ML-r2SCAN predicts that a Ta6ON2(1 1 0) slab (space group P42/mnm, tetragonal) has a work function Φ of 3.95 eV.
ML-HSE06+D3 predicts that Ag2SiS3 (space group P21/c) has an estimated band-gap energy of 2.61 eV.
ML-HSE06 predicts that YSO5H (space group P21/c, monoclinic) has an ε_inf of 2.85.
ML-HSE06 predicts that Al20Lu3La9O48 (space group P-1, triclinic) has an ε_inf of 3.42.
ML-HSE06 predicts that ScCu2In (space group Fm-3m) has an estimated band-gap energy of 0.00 eV.
ML-r2SCAN+D3 gives Se-Ge-Te-Bi glass (29 at.% Ge, 25 at.% Te and 10 at.% Bi, balance Se) (remark: a learned potential made the glass) an estimated bandgap energy with band tails omitted of 1.27 eV.
ML-r2SCAN predicts that a Hf5Y5P6(0001) slab (space group P63/mcm, hexagonal) has a work function Φ of 3.23 eV.
ML-r2SCAN gives a Ga4Pt2Ca3(0 0 1) slab (space group C2/m, monoclinic) a work function Φ of 3.35 eV.
ML-r2SCAN predicts that IrNa4O5 (space group I4, tetragonal) has an average linear thermal expansivity at T = 300 K of 21.1 10⁻⁶/K.
ML-r2SCAN gives the (113) surface of LuRhC (space group P42/mmc) a work function Φ of 3.60 eV.
ML-r2SCAN with HSE06's shift predicts that La-doped In2O3 glass (13 cation % La) (remark: a learned potential made the glass; this method failed a lab check) has an estimated Tauc optical gap of 2.31 eV.
ML-r2SCAN with HSE06's shift gives LaTeON glass (24 at.% La, 17.4 at.% Te, 34 at.% O and 24.6 at.% N) (remark: a learned potential made the glass; this method failed a lab check) an estimated Tauc optical gap of 2.77 eV.
ML-r2SCAN+rVV10 gives W2Tl6SO18 (space group P321, trigonal) a bulk elastic modulus of 113 GPa.
ML-r2SCAN predicts that Li3ScMnSiBiO9 (space group P-1) has a bulk elastic modulus of 105 GPa.
ML-r2SCAN+rVV10 predicts that ZrSiBi (space group I4/mmm) has a formation energy per atom of -0.49 eV/atom.
ML-r2SCAN gives AuFrO2 (space group Cmcm, orthorhombic) a me* of 1.76 mₑ.
ML-r2SCAN+U+rVV10 gives ZnSHfO6 (space group P21212, orthorhombic) a mh* of 4.7 mₑ.
ML-r2SCAN+U predicts that MoAl2ScO6 (space group C2/c, monoclinic) has a me* of 3.7 mₑ.
ML-r2SCAN predicts that Pd as a dilute alloying solute in A15 W has a solution energy referenced to the solute's elemental chemical potential of 0.66 eV.
ML-r2SCAN gives ordered Al0.5In0.5As2S6 (space group Pnn2, orthorhombic) a mh* of 3.5 mₑ.
ML-r2SCAN gives Ti2Ni6Ga (space group C2/m) a shear modulus G of 74 GPa.
ML-r2SCAN predicts that InGa8Ag2Ge (space group Pm-3) has an estimated band-gap energy of 0.00 eV.
ML-HSE06 gives an Ir2BiSbS2(1 0 0) slab (space group P21, monoclinic) (from the bulk band edges) an E_vac − E_VBM of 5.26 eV.
ML-HSEsol gives AuK26Y26I (space group R3m) an estimated band-gap energy of 0.06 eV.
ML-HSE06 predicts that Ga2CoSe4 (space group P-42c, tetragonal) has an estimated band-gap energy of 2.33 eV.
ML-r2SCAN with HSE06's shift predicts that SiLaON glass (36.1 at.% Si, 4.9 at.% La, 17.7 at.% O and 41.3 at.% N) (remark: a learned potential made the glass; this method failed a lab check) has an estimated Tauc optical gap of 4.63 eV.
ML-HSE06 predicts that an Al-for-Zr substitution (Al_Zr) in ZrO2 (space group Pbca, orthorhombic) (remark: further charges may be stable) has a (0/−1) defect level above the top of the valence band of 1.00 eV.
ML-r2SCAN gives PtCaP2O7 (space group Imma, orthorhombic) a bulk elastic modulus of 84 GPa.
ML-HSE06 + SOC predicts that the interface of In0.4375Ga0.5625As with In0.0625Al0.9375P on GaAs(001) (remark: this method failed a lab check) has a valence-band edge of In0.4375Ga0.5625As above that of In0.0625Al0.9375P of 1.03 eV.
ML-r2SCAN and HSE06 gives SnCuBa3O6 (space group P2/c, monoclinic) an ε_inf of 3.97.
ML-r2SCAN+rVV10 predicts that Ga3Sc2GeTe5 (space group R-3m, rhombohedral) has an estimated band-gap energy of 0.00 eV.
ML-r2SCAN gives CdMg2Te3 (space group Cc, monoclinic) an ε_inf of 5.66.